The (310) surface of SrCaMgP2 (strontium calcium magnesium phosphide) (Cmc21) was studied in ML-r2SCAN, where its E_vac − E_VBM equals 3.49 eV. Ta7Rh8C16Bi (P-1) was studied in ML-r2SCAN, where its modulus of rigidity (G) equals 134 GPa. Cs3TlCe2S6 (cesium thallium cerium sulfide) (C2/m) was studied in ML-r²SCAN+rVV10, where its formation energy from the elements equals -1.70 eV per atom. Within ML-r2SCAN, Ag4Os6O19 (silver osmium oxide) (I23) is found to have a plasma frequency of 1.09 eV. Pt4Sn5InY2Ba (P-6m2) was studied in ML-r2SCAN, where its plasma frequency equals 3.51 eV. Al0.3125Ga0.6875Sb/Cd0.75Mg0.25Se on InAs(110) was studied in ML-HSE06 + spin-orbit coupling (remark: this method failed a lab check), where its valence-band offset (Al0.3125Ga0.6875Sb minus Cd0.75Mg0.25Se) equals 1.68 eV. Within ML-r2SCAN, a dilute Rh dopant in molybdenum (Im-3m) is found to have a solution energy relative to the elemental solute of 0.60 eV. Within ML-r2SCAN, the (010) surface of Sr2(CN2)BrCl (Cm) is found to have a γ_surf of 0.49 J m⁻².